Estimated by a model fitted to DFT

Task: estimate the estimated HSE06 result for the Ga_N-Y_B complex in hexagonal BN (remark: shallow levels aren't counted).
Answer: CBM-referenced depth of ε(-1/-2) 0.89 eV

Task: estimate the estimated HSE06 result for In migration by the interstitial mechanism in GeO2 (P42/mnm) (rutile, charge +1).
Answer: migration barrier 0.57 eV

Task: estimate the ML-predicted r2SCAN result for the +3 state of Cl atom at an interstitial site in SrTiO3 (I4/mcm) (tetragonal).
Answer: diffusion barrier 1.45 eV

Task: estimate the estimated HSE06 result for interstitial Br diffusion in TiO2 (P42/mnm) (rutile, charge +3).
Answer: diffusion barrier 1.25 eV

Q: What does estimated HSE06 give for the Mo_Hf-Si_Hf pair in monoclinic HfO2 (P21/c) (remark: shallow levels aren't counted)?
A: The depth of the +2/+1 level below the CBM is 2.78 eV.

Task: estimate the ML-estimated HSE06 result for a complex of substitutional barium on the indium sublattice and a missing indium atom in InGaZnO4 (P2/m) (an ordered alloy).
Answer: charge-conserving binding energy for Ba_In(0) + v_In(0) → Ba_In–v_In(0) 1.78 eV

Q: What does ML-HSE06 give for the Te_O-Li_i pair in α-quartz SiO2?
A: The charge-conserving binding energy for Te_O(+1) + Li_i(+1) → Te_O–Li_i(+2) is -0.69 eV.

Task: estimate the estimated HSE06 result for a Si_Y substitution paired with an iron atom at an interstitial site in bixbyite Y2O3 (remark: shallow levels aren't counted).
Answer: transition level above valence band (+1/-1) 4.51 eV

Q: What does surrogate HSE06 give for the 1NN complex of the As-on-Hf substitution with the Re-on-Zr substitution in HfZrO4 (Pc) (an ordered alloy) (remark: shallow levels aren't counted)?
A: The position of the -2/-3 level above the VBM is 4.82 eV.

Q: What does ML-HSE06 give for Mg on Si's site next to Ti on Si's site in HfSiO4 (I41/amd)?
A: The binding energy for E_F pinned at the conduction band's bottom is -1.2 eV.

Task: estimate the estimated HSE06 result for interstitial Be with Se occupying one Si site as its nearest neighbour in 4H-SiC (remark: shallow levels aren't counted).
Answer: distance of the +1/0 level below the conduction band 1.08 eV

Task: estimate the estimated HSE06 result for the Re_Be-Te_O pair in bromellite (BeO) (remark: shallow levels aren't counted).
Answer: transition level for +2/+1 relative to the VBM 3.82 eV